Surrogate-model predictions

P6₃/mcm pentatitanium trisilicide (10-10)/Fd-3m YNi₂(100) junction / ML-predicted r2SCAN+rVV10 / work of separation 3.75 J/m²
I-43d yttrium sesquicarbide (110)/I4/mcm pentatungsten trisilicide (110) junction / ML-predicted r2SCAN+rVV10 / work of separation 2.78 J/m²
Pnnm Ti2Se(100) on P4132 Ta3Al2C(100) / ML-predicted r2SCAN+rVV10 / work of separation 3.57 J/m²
P2₁/m Ta₂Se₃(10-1)/I4/mmm Ba₂HfS₄(001) junction / ML-predicted r2SCAN+rVV10 (remark: this method failed a lab check: work of separation) / work of separation 0.41 J/m²
F-43m cadmium selenide (110)/R-3m RbLaS₂(0001) junction / ML-predicted r2SCAN+rVV10 / work of separation 0.21 J/m²
silver(001)–nickel disilicide (110) (fluorite structure) interface / ML-predicted r2SCAN+rVV10 (remark: this method has passed no lab check, and failed one on pairs that react) / work of separation 2.05 J/m²
P4₂/nmc zirconia(001)/Immm LiC(011) junction / ML-predicted r2SCAN+rVV10 / work of separation 0.84 J/m²
RuAl(110) on Si-ended RuSi(111) (caesium chloride structure) / ML-predicted r2SCAN+rVV10 (remark: this method has passed no lab check, and failed one on pairs that react) / work of separation 3.92 J/m²
Pm-3m yttrium hexaboride (111)/Im-3m iron(110) junction / ML-predicted r2SCAN+rVV10 / work of separation 3.22 J/m²
P2₁/m tantalum triselenide (10-1)/Immm K₂PtS₂(011) junction / ML-predicted r2SCAN+rVV10 (remark: this method failed a lab check: work of separation) / work of separation 0.4 J/m²
P6₃mc indium nitride (10-10)/I-42d magnesium silicon arsenide (001) junction / ML-predicted r2SCAN+rVV10 / work of separation 1.73 J/m²
F-43m aluminum phosphide (100)/F-43m boron phosphide (110) junction / ML-predicted r2SCAN+rVV10 / work of separation 1.98 J/m²